Neural-network predictions for possibly hypothetical materials (not first-principles results)

According to ML-DFT (r2SCAN), monoclinic Fe₂Ir (C2/m) has a direction-averaged coefficient of linear thermal expansion (CLTE) at 300 K of 8.8 10⁻⁶/K. According to ML-DFT (r2SCAN), TaSiN3 (P21/c) has a ΔEf of -1.16 eV/atom. According to ML-DFT (r2SCAN), hexagonal CaPt₆Sb₄(202̄1) surface (P6̄m2) has a γ_surf of 0.63 J/m2. At the ML-r²SCAN with HSE06 band edges level, a RhGa contact to 4H-SiC (0001) (remark: this method failed a lab check) shows an electron Schottky barrier of 1.54 eV. At the ML-HSE06+SOC level, the Si₀.₅₆₂₅Ge₀.₄₀₆₂₅Sn₀.₀₃₁₂₅/Si₁₋ₓGeₓ (x = 0.4375) heterojunction on Si₀.₇₈₁₂₅Ge₀.₂₁₈₇₅(001) (remark: this method failed a lab check) shows a conduction-band edge of the second layer above that of the first layer of 0.02 eV. According to ML-DFT (r2SCAN), Ba2SnO4 (P42/ncm) has a static dielectric constant ε0 of 16.7. At the ML-DFT (r2SCAN) level, tetragonal Y₃AlPd₁₂ (P4₂/n) shows a G-modulus of 50 GPa. At the ML-DFT (r2SCAN) level, tetragonal CuIn₄Bi (P4/nmm) shows a ΔEf of 0.03 eV/atom. According to ML-DFT (r2SCAN), rhombohedral Sm₃O₃(PO₄) (R3m) has a static dielectric constant ε0 of 11.8. At the ML-HSE06+SOC level, the germanium/InₓGa₁₋ₓAs (x = 0.375) heterojunction on GaAs(001) (remark: this method failed a lab check) shows a conduction-band edge of the second layer above that of the first layer of -0.30 eV. According to ML-r²SCAN+rVV10 with HSE06 band edges, NiAl(110) on Li2SiO3(100) (lithium metasilicate structure) has an electron Schottky barrier of 3.24 eV. According to ML-DFT (r2SCAN), Bi2IrSiP (P63/mmc) has a G-modulus of 26.2 GPa. At the ML-r²SCAN, quasi-harmonic to first order level, monoclinic Ni₇Cu₃ (C2/m) shows a mean linear thermal expansion coefficient at 300 K from r2SCAN of 12.3 10⁻⁶/K. At the ML-r²SCAN with HSE06 band edges level, the Nᵢ defect in monoclinic C₈H₁₆N₂O₆ (P2₁/c) (optimal growth conditions for forming the defect) (remark: further charges may be stable) shows a ΔHf (EF = E_VBM + Eg/2) of 3.38 eV. According to ML-r²SCAN with HSE06 band edges, Li on Zn's site in MgZn4S5 (P3m1) (remark: further charges may be stable) has a (0/-1) CTL above the VBM of 0.41 eV. At the ML-r²SCAN+rVV10 with HSE06 band edges level, cubic TaRuSb (110) with a tetragonal tungsten trioxide (001) overlayer shows a valence-band edge of the film above that of the substrate of -2.22 eV.